# Values estimated by a neural network for known or invented materials

When BiW2 (space group P-3m1, No. 164) is calculated with ML-DFT (r2SCAN), the −ε_1/ε_2 at 633 nm is 0.0.
When TiZn12Fe9Pd36W3 (space group R3m) is calculated with ML-DFT (r2SCAN), the −ε_1/ε_2 at 633 nm is 0.2.
We ran ML-DFT (r2SCAN) on Dy4Mg3In (space group P4/mmm) and found that its −ε_1/ε_2 at 633 nm is 0.1.
When Ca3ZrGa9Pt3Rh8 (space group Cmcm, No. 63) is calculated with ML-DFT (r2SCAN), the −ε_1/ε_2 at 633 nm is 0.2.
When Sc2Cu7Al12 (space group P-3, No. 147) is calculated with ML-DFT (r2SCAN), the −ε_1/ε_2 at 633 nm is 0.2.
When CrPd2Al3 (space group P4/mmm, No. 123) is calculated with ML-DFT (r2SCAN), the −ε_1/ε_2 at 633 nm is 0.2.
When LaCu4Si (space group Cmcm, No. 63) is calculated with ML-DFT (r2SCAN), the −ε_1/ε_2 at 633 nm is 0.4.
When La3NiPd2 (space group P4/mmm) is calculated with ML-DFT (r2SCAN), the −ε_1/ε_2 at 633 nm is 0.0.
When Cu2Al (space group Immm, No. 71) is calculated with ML-DFT (r2SCAN), the −ε_1/ε_2 at 633 nm is 0.6.
When Ta10Ti4Nb5AlV2 (space group Pm, No. 6) is calculated with ML-DFT (r2SCAN), the −ε_1/ε_2 at 633 nm is 0.3.
We ran ML-r2SCAN+rVV10 on Ir14WN5 (space group Cmcm, No. 63) and found that its −ε_1/ε_2 at 633 nm is 0.1.
When CaPt3 (space group Pmmn, No. 59) is calculated with ML-DFT (r2SCAN), the −ε_1/ε_2 at 633 nm is 0.2.
When Y2MgSn2 (space group P4/mbm, No. 127) is calculated with ML-DFT (r2SCAN), the −ε_1/ε_2 at 633 nm is 0.0.
When VCu2Ni7Pt (space group I4/mmm, No. 139) is calculated with ML-DFT (r2SCAN), the −ε_1/ε_2 at 633 nm is 0.5.
We ran ML-DFT (r2SCAN) on PdMg (space group Pm-3m, No. 221) and found that its −ε_1/ε_2 at 633 nm is 1.3.
We ran ML-DFT (r2SCAN) on Pt3MgAl2 (space group P4/mmm, No. 123) and found that its −ε_1/ε_2 at 633 nm is 0.6.
When SrBa2Au3 (space group Cmmm, No. 65) is calculated with ML-DFT (r2SCAN), the −ε_1/ε_2 at 633 nm is 0.7.
When ScMn2Ag2 (space group Cmmm) is calculated with ML-DFT (r2SCAN), the −ε_1/ε_2 at 633 nm is 0.3.
When SrCoSn3 (space group I4mm) is calculated with ML-DFT (r2SCAN), the −ε_1/ε_2 at 633 nm is 0.1.
We ran ML-DFT (r2SCAN) on ordered YHfIn0.5Ga0.5Rh (space group P21/m, No. 11) and found that its −ε_1/ε_2 at 633 nm is 0.0.
We ran ML-r2SCAN+rVV10 on LiYbIn2Bi11 (space group F-43m) and found that its −ε_1/ε_2 at 633 nm is 0.6.
We ran ML-DFT (r2SCAN) on La3GdY3Al6Ga6Rh3 (space group C2/m, No. 12) and found that its −ε_1/ε_2 at 633 nm is 0.0.
We ran ML-DFT (r2SCAN) on Pd6PtCr2 (space group Fmmm, No. 69) and found that its −ε_1/ε_2 at 633 nm is 0.6.
We ran ML-DFT (r2SCAN) on EuZn13 (space group Fm-3c, No. 226) and found that its −ε_1/ε_2 at 633 nm is 0.1.
When BaCaMgAl (space group F-43m, No. 216) is calculated with ML-DFT (r2SCAN), the −ε_1/ε_2 at 633 nm is 0.2.
We ran ML-DFT (r2SCAN) on CaNiP2 (space group Cmcm, No. 63) and found that its −ε_1/ε_2 at 633 nm is 0.1.
When Er2CuRu4N (space group P212121, No. 19) is calculated with ML-DFT (r2SCAN), the −ε_1/ε_2 at 633 nm is 0.1.
When NiAu4Zn5 (space group P4/mmm, No. 123) is calculated with ML-DFT (r2SCAN), the −ε_1/ε_2 at 633 nm is 1.2.
When CaPd5Bi2 (space group Immm, No. 71) is calculated with ML-DFT (r2SCAN), the −ε_1/ε_2 at 633 nm is 0.3.
We ran ML-DFT (r2SCAN) on LiMg5Al (space group R-3, No. 148) and found that its −ε_1/ε_2 at 633 nm is 1.8.
When Co9GePd5Rh2 (space group Imm2, No. 44) is calculated with ML-DFT (r2SCAN), the −ε_1/ε_2 at 633 nm is 0.3.
When LaZnCoRhAu (space group Amm2, No. 38) is calculated with ML-DFT (r2SCAN), the −ε_1/ε_2 at 633 nm is 0.1.